Surrogate-model predictions

ML-estimated r2SCAN+rVV10 predicts that WN(0001)/cubic ZrO$_2$(111) (remark: this method failed a lab check: work of separation) has a work of separation of 2.5 J/m². ML-estimated r2SCAN+rVV10 predicts that VIr$_3$(100)/cubic SrZrO$_3$(100) (remark: this method failed a lab check: work of separation) has a work of separation of 2.2 J/m². ML-estimated r2SCAN+rVV10 predicts that P63/mmc Ta2GaC(0001) on R-3m Sb2Te3(0001) (remark: this method failed a lab check: work of separation) has a work of separation of 2.3 J/m². ML-estimated r2SCAN+rVV10 gives P63/mmc Ta2GaC(0001) on P63mc BeO(0001)A (remark: this method failed a lab check: work of separation) a work of separation of 3.2 J/m². ML-estimated r2SCAN+rVV10 predicts that Ag(100)/Ca$_4$Bi$_2$O(001) (remark: this method failed a lab check: work of separation) has a work of separation of 1 J/m². ML-estimated r2SCAN+rVV10 gives I41md NbP(001) on Cmcm SnSe(010) (remark: this method failed a lab check: work of separation) a work of separation of 2.5 J/m². ML-estimated r2SCAN+rVV10 predicts that Cu$_3$Sn(100)/FeP$_2$(010) (remark: this method failed a lab check: work of separation) has a work of separation of 2.4 J/m². ML-estimated r2SCAN+rVV10 predicts that LaCuO$_2$(01$\bar{1}$2)/Cu$_2$S(101) has a work of separation of 0.7 J/m². ML-estimated r2SCAN+rVV10 gives Tc(0001)/Ru$_2$Si(100) a work of separation of 4.9 J/m². ML-estimated r2SCAN+rVV10 gives Hf(0001) on MoSi-ended Mo3Si(001) (A15 structure) (remark: this method has passed no lab check, and failed one on pairs that react) a work of separation of 4.2 J/m². ML-estimated r2SCAN+rVV10 gives Nb$_5$N$_6$(0001)/MgV$_2$O$_6$(10$\bar{1}$) (remark: this method failed a lab check: work of separation) a work of separation of 2.4 J/m². ML-estimated r2SCAN+rVV10 gives Cu$_3$Sn(100)/monoclinic MoO$_2$(010) a work of separation of 1 J/m². ML-estimated r2SCAN+rVV10 gives NbTe$_2$(20$\bar{1}$)/Sr(0001) a work of separation of 1.5 J/m². ML-estimated r2SCAN+rVV10 gives TiB$_2$(0001)/ThN(100) a work of separation of 3.6 J/m². ML-estimated r2SCAN+rVV10 predicts that F-43m ZrCoBi(100) on I41/amd NbBO4(110) has a work of separation of 1.8 J/m². ML-estimated r2SCAN+rVV10 gives Fd-3m LaNi2(110) on Pm-3m K3OI(110) (remark: this method failed a lab check: work of separation) a work of separation of 1.1 J/m². ML-estimated r2SCAN+rVV10 predicts that Sc$_3$InN(100)/Ni(111) has a work of separation of 3.7 J/m². ML-estimated r2SCAN+rVV10 gives Mg(0001)/IrGe$_4$(10$\bar{1}$0) a work of separation of 1.8 J/m². ML-estimated r2SCAN+rVV10 gives Zr(0001)/cubic CdSe(111)A (remark: this method failed a lab check: work of separation) a work of separation of 2.6 J/m². ML-estimated r2SCAN+rVV10 predicts that Sn-terminated CaSnO$_3$(010) covered by Ir(001) (remark: this method failed a lab check: a work of adhesion's change between two substrates) has a work of separation of 2.6 J/m². ML-estimated r2SCAN+rVV10 gives MgAu(110)/MoSi$_2$(001) a work of separation of 2.3 J/m². ML-estimated r2SCAN+rVV10 gives P63/mmc Tm(10-11) on P63/mmc Os(0001) a work of separation of 4.2 J/m². ML-estimated r2SCAN+rVV10 predicts that Pd(111)/BaNiF$_6$(11$\bar{2}$0) (remark: this method failed a lab check: work of separation) has a work of separation of 1.1 J/m². ML-estimated r2SCAN+rVV10 predicts that P63/mmc Ti(10-10) on C2/m Ni3Sn4(100) has a work of separation of 3.9 J/m².